## rhombohedral Lu2O8RaSrW (R3)
ML-DFT-HSE06 results
predicted bandgap energy: 4.35 eV

## triclinic Cu4O12P3 (P-1)
ML-DFT-r2SCAN results
valence-band hole effective mass: 11.5 m0

## Sc2Fe3Au (R-3m), (21-31) surface
ML-DFT-r2SCAN results
WF: 3.55 eV

## monoclinic Co2C2N3H3Br5 (C2/c)
ML-r²SCAN+U and HSE06 results
static dielectric constant ε0: 6.04

## orthorhombic AlHf2O3 (Amm2)
ML-r²SCAN+U results
remark: without LO-TO splitting
ω_max(Γ): 666 cm-1

## monoclinic Ag3MnO16Sc2Zn9 (C2/m)
ML-DFT-r2SCAN results
B0: 141 GPa

## Ta–Ti–Nb–O glass (21.3 at.% Ta, 4.4 at.% Ti, 3.5 at.% Nb and 70.8 at.% O)
ML-r²SCAN+rVV10 results
remark: a learned potential made the glass
formation energy per atom (E_form): -3.04 eV atom⁻¹

## orthorhombic Cu4Ti4Y3 (Immm), (121) facet
ML-BEEF-vdW, on RPBE's structures results
OH adsorption energy (BEEF-vdW): -2.33 eV

## rhombohedral AgMg3Y2 (R-3), migration of the silver vacancy, path: the easiest
ML-r²SCAN on a learned potential's paths results
migration energy ΔEm: 1.21 eV

## orthorhombic silica (C2221), bismuth interstitial
ML-r²SCAN with HSE06 band edges results
remark: further charges may be stable
(0/-) CTL above the VBM: 5.71 eV

## amorphous Si48Nb44Ta8 oxide
ML-r²SCAN with HSE06's shift results
remark: a learned potential made the glass; this method failed a lab check
predicted band gap energy by the Tauc method: 4.56 eV

## K2Zn6O7 (Pnnm)
ML-DFT-r2SCAN results
effective mass of electrons: 0.28 m0

## Hf–Al–La–O glass (19.5 at.% Hf, 9.7 at.% Al, 6.9 at.% La and 63.9 at.% O)
ML-r²SCAN+rVV10 results
remark: a learned potential made the glass
mass per unit volume: 7.42 g/cm³

## β-Al0.5In0.25Ga1.25O3–β-(AlxGa1−x)2O3 (x = 0.25) heterointerface, (010) orientation, at the in-plane lattice constant of β-Al1.25Ga0.75O3
an ML model of a dielectric-dependent hybrid + spin-orbit coupling results
remark: this method failed a lab check
ΔEv (β-Al0.5In0.25Ga1.25O3 relative to β-Al0.5Ga1.5O3): 0.09 eV

## monoclinic BiCa2MnO6 (P21/m)
ML-r²SCAN+U and HSE06 results
static dielectric constant ε0: 22.6

## hexagonal O6Sn2Zr (P63mc), temperature: 300
ML-DFT-r2SCAN results
isotopically pure average lattice thermal conductivity at room temperature (r2SCAN, BTE): 17.9 W/(m K)

## Rb2TiAuBr6F4 (C2)
ML-DFT-r2SCAN results
static dielectric constant ε0: 8.6

## CSF (P4/nmm), P on S's site
ML-DFT-HSE06 results
remark: further charges may be stable
(0/-) CTL above the VBM: 2.27 eV

## Au(111) bonded to M′-fergusonite-structured YTaO4(010)
ML-r²SCAN+rVV10 results
remark: this method failed a lab check
reversible work per unit area to separate the interface into two free surfaces: 0.51 J/m2

## cubic Ag4Te4Ti (P-43m), temperature: 300
ML-DFT-r2SCAN results
isotopically pure average lattice thermal conductivity at room temperature (r2SCAN, BTE): 0.97 W/(m K)

## CaAg2GeTe4 (I-42m), (001) surface
ML-DFT-r2SCAN results
IP: 5.42 eV

## monoclinic Cl4F3Rb8 (C2/m)
ML-DFT-HSE06 results
predicted bandgap energy: 0.00 eV

## YGe(010) [Cmcm]/SrSnO3(010) [Pnma] stack
ML-r²SCAN+rVV10 with HSE06 band edges results
remark: this method failed a lab check
Schottky barrier height for electrons: -0.25 eV

## BaRbCuTe3 (Cmcm)
ML-r²SCAN+rVV10 results
remark: without LO-TO splitting
ω_max(Γ): 176 cm-1

## Zr–Ca–Sc–O glass (19.5 at.% Zr, 18.7 at.% Ca, 1.6 at.% Sc and 60.2 at.% O)
ML-DFT-r2SCAN results
remark: a learned potential made the glass
static k value: 18.1

## tetragonal BaTe5Y2Zn (I4/mcm), lithium incorporated on the zinc sublattice
ML-r²SCAN with HSE06 band edges results
remark: further charges may be stable
(0/-) CTL above the VBM: 0.00 eV

## β-Al1.5In0.5O3/β-Al0.5Ga1.5O3 on β-Ga2O3(−201)
an ML model of a dielectric-dependent hybrid + spin-orbit coupling results
remark: this method failed a lab check
ΔEc (β-Al0.5Ga1.5O3 relative to β-Al1.5In0.5O3): -0.66 eV

## Ag(001) bonded to lithium niobate-structured LiTaO3(11−20)
ML-r²SCAN+rVV10 results
remark: this method failed a lab check
reversible work per unit area to separate the interface into two free surfaces: 0.73 J/m2

## tetragonal Cd4Se5Zn (I-4), magnesium incorporated on the zinc sublattice
ML-r²SCAN+rVV10 with HSE06 band edges results
remark: further charges may be stable
(+/0) CTL above the VBM: 0.01 eV

## crystalline Pb3W on amorphous HfO2 with 4.5 O/nm² between them
ML-DFT-r2SCAN results
remark: a learned potential made the glass
rigid work of separation: 1.97 J/m2

## InNbO4(010) [P2/c] covered by TiSi2(001) [Fddd]
ML-r²SCAN+rVV10 results
remark: this method failed a lab check
work per unit area to separate the interface into two free surfaces: 1.90 J/m2

## MgCd2Te3 (Cc), Br on Te's site
ML-r²SCAN+rVV10 with HSE06 band edges results
remark: further charges may be stable
(0/-) CTL above the VBM: 2.09 eV